1. PtV₂Se₆(0001) surface [P3̄m1]: ML-DFT (r2SCAN) ΔE_ads(NH₃) at the r²SCAN level -0.5 eV
2. Hf(0001)/VN(001) (rock salt type) stack: ML-r²SCAN+rVV10 (remark: this method failed a lab check) W_sep 3.3 J/m²
3. Zn₃Au₂Sr [P6/mmm]: ML-DFT (PBEsol) rigidity modulus 31 GPa
4. amorphous Ge23Se40Te37: ML-r²SCAN+rVV10 (remark: a learned potential made the glass) formation energy E_f -0.1 eV atom⁻¹